Output of a DFT surrogate (not simulated directly).

With ML-r2SCAN+rVV10, we obtain for Na2PbSiS4 (R-3) a mean electron effective mass of 0.79 electron masses.
Calculations on BaS3SeTl2 (P1, triclinic) with ML-r2SCAN+rVV10 yield a mean electron effective mass of 0.53 electron masses.
With ML-r2SCAN, without spin-orbit coupling, over all directions, we obtain for BaSrAs2O7 (P-1) a mean electron effective mass of 0.50 electron masses.
Calculations on C10H9O3Ta2Cl·H2O (P1) with ML-r2SCAN+rVV10 yield a mean electron effective mass of 7.6 electron masses.
With ML-DFT-r2SCAN, we obtain for NaLi3SiO4 (I41/a) a mean electron effective mass of 0.55 electron masses.
Calculations on SiH27C27N3 (Fmmm, orthorhombic) with ML-r2SCAN+rVV10 yield a mean electron effective mass of 3.3 electron masses.
Calculations on Bi2Cs5Cu (R-3m, rhombohedral) with ML-DFT-HSE06 yield a mean electron effective mass of 0.210 electron masses.
Calculations on C12H16CdFr2N12O16 (C2/m, monoclinic) with ML-r2SCAN+rVV10 yield a mean electron effective mass of 2.8 electron masses.
With ML-r2SCAN+U, we obtain for Mg14Se16SnV (P4/mmm, tetragonal) a mean electron effective mass of 0.42 electron masses.
With ML-r2SCAN+rVV10, we obtain for F10K4ORu2 (I4/mmm, tetragonal) a mean electron effective mass of 21.6 electron masses.
With ML-DFT-r2SCAN, we obtain for Er9Si3N13F6 (Pm) a mean electron effective mass of 1.21 electron masses.
Calculations on Al6Bi4Mg5Se20 (I41cd, tetragonal) with ML-r2SCAN+rVV10 yield a mean electron effective mass of 0.63 electron masses.